These calculated values have been blurred a little, so none is exact

monoclinic HfO2 (P21/c), nearest-neighbour configuration of interstitial H and an extra O atom between lattice sites / approximate HSE06 / energy released by the reaction H_i(+1) + O_i(+1) → H_i–O_i(+2) 0.29 eV